Estimates, from a fitted model

Columns: ML-estimated volume per atom [Å³]; ML-estimated shear modulus [GPa]; ML-estimated linear thermal expansion coefficient [10⁻⁶/K]
Rb2WSeO6 (Pnma) is 17.25, 17, 31
Na$_{2}$CaTiO$_{4}$ is 12.73, 52, 15
Ca$_{2}$SnS$_{3}$F$_{2}$ (Pnma, #62) is 19.62, 27, 17
DyHSn$_{3}$O$_{6}$ (Pnma, #62) is 15.28, 25, 13
HgSeBr$_{7}$ is 32.8, 6.3, 33
CsZnYAs$_{2}$O$_{8}$ is 16.41, 27, 11
GeTe$_{3}$As is 29.3, 16, 15
CsWNbS$_{6}$ is 26.6, 11, 21
Cr$_{2}$Sb is 16.31, 45, 16
AgSe3Pt is 21.5, 20, 11
GaC$_{3}$NCl$_{5}$O$_{2}$ is 21.8, 5.0, 27
Ca$_{3}$BPS$_{7}$ is 21.1, 21, 15
Mn$_{2}$Mo$_{3}$N is 12.56, 110, 9
Tl$_{9}$Rh$_{13}$ is 17.64, 50, 12
SrBe$_{2}$Ge$_{2}$O$_{7}$ is 11.74, 54, 8
MgH$_{4}$C$_{4.6}$Ge$_{0.4}$N$_{2}$O$_{4}$ (P2$_{1}$/c, #14) is 10.47, 16, 19
Fe$_{9}$Ni$_{11}$ is 11.49, 74, 12
Eu3Mg2Cu2P4 is 21.2, 43, 13
In$_{2}$Te$_{2}$H$_{2}$SeO$_{11}$ is 12.97, 24, 18
Sm$_{4}$Ge$_{2}$S$_{3}$O$_{7}$ is 15.78, 53, 9
Tm3FeC4 is 13.17, 90, 9
B$_{6}$Fe$_{2}$Y$_{5}$ is 14.86, 77, 9
SrCr$_{2}$S$_{4}$ is 19.70, 37, 11
PbFeSO is 18.85, 26, 12
SrP$_{3}$ is 22.2, 27, 11
MnHPb$_{2}$C$_{2}$O$_{9}$ is 12.26, 23, 17
H16Nb3C6Br6O14 is 13.32, 9, 26
DySr3B3O9 is 12.93, 43, 11
V$_{5}$Bi$_{17}$Pb$_{5}$O$_{43}$ is 15.77, 27, 12
RbLa$_{2}$TaO$_{6}$ is 16.38, 43, 10
Mn$_{3}$PbB is 13.47, 62, 15
BaCa$_{4}$Co$_{2}$O$_{4}$ is 19.48, 31, 14